H1 O3 Re1 (P2_12_12_1), neutral H-site vacancy, H-rich / ML-r2SCAN+rVV10 / defect formation energy 2.30 eV
Ca4Nb2O9 (P63/m), neutral Nb vacancy, Nb-rich / ML-r2SCAN meta-GGA / defect formation energy 14.40 eV
C16H14FeN6S4 (P-1), neutral N-site vacancy, N-rich / ML-r2SCAN meta-GGA / defect formation energy 1.49 eV
LiNi6Au12 (R-3), neutral Ni vacancy, Ni-rich / ML-r2SCAN meta-GGA / defect formation energy 0.36 eV
Ca1 Ga3 Ru2 (Cmcm), neutral Ca-site vacancy, Ca-rich / ML-r2SCAN meta-GGA / defect formation energy 2.93 eV
Li3 S8 Ta4 (Cm), neutral Ta-site vacancy, Ta-rich / ML-r2SCAN meta-GGA / defect formation energy 3.37 eV
W3 Zr1 (Fm-3m), neutral W-site vacancy, W-rich / ML-r2SCAN meta-GGA / defect formation energy 2.84 eV
Cd2 N28 O9 Pb6 Ru12 (R-3m), neutral N-site vacancy, N-rich / ML-r2SCAN meta-GGA / defect formation energy -0.12 eV
Al1 Bi4 Se2 (Cmcm), neutral Se-site vacancy, Se-rich / ML-r2SCAN meta-GGA / defect formation energy 1.80 eV
pyrochlore neodymium zirconate, neutral O-site vacancy, O-rich / ML-r2SCAN meta-GGA / defect formation energy 6.26 eV
Mo5 N16 Sc11 (I4mm), neutral N-site vacancy, N-rich / ML-DFT (PBEsol) / defect formation energy 1.15 eV
Se4 Sm2 Sr1 (I-42d), neutral Se-site vacancy, Se-rich / ML-r2SCAN+rVV10 / defect formation energy 4.51 eV
F38 Fe9 N2 Pb7 (P3), neutral F-site vacancy, F-rich / ML-r2SCAN+U / defect formation energy 3.34 eV
ZrTi3O4 (Pm-3m), neutral Zr vacancy, Zr-rich / ML-r2SCAN meta-GGA / defect formation energy 0.26 eV
N7H8O2S (P21/c), neutral H vacancy, H-rich / ML-r2SCAN+rVV10 / defect formation energy 1.92 eV
Cu1 P1 Sc1 (P-62m), neutral P-site vacancy, P-rich / ML-r2SCAN meta-GGA / defect formation energy 3.15 eV
Al3 As4 Rh1 (Pm-3m), neutral As-site vacancy, As-rich / ML-r2SCAN meta-GGA / defect formation energy 0.67 eV
LiCaAl4V6O16 (C2221), neutral O vacancy, O-rich / ML-r2SCAN meta-GGA / defect formation energy 5.93 eV
Gd6 Ge4 O17 (P2/c), neutral Gd-site vacancy, Gd-rich / ML-r2SCAN meta-GGA / defect formation energy 13.90 eV
O1 S1 W1 (P-6m2), neutral W-site vacancy, W-rich / ML-r2SCAN+rVV10 / defect formation energy 5.60 eV
LaAg2 (Imma), neutral La vacancy, La-rich / ML-r2SCAN meta-GGA / defect formation energy 2.54 eV
Ca2 O6 Pt1 Ti1 (P2_1/c), neutral O-site vacancy, O-rich / ML-r2SCAN meta-GGA / defect formation energy 3.14 eV
BaFe4SnGeRh (F-43m), neutral Rh vacancy, Rh-rich / ML-r2SCAN meta-GGA / defect formation energy 1.15 eV
Ag3 Ca1 Cu3 In1 Sc1 (P-3m1), neutral Ca-site vacancy, Ca-rich / ML-DFT (PBEsol) / defect formation energy 2.30 eV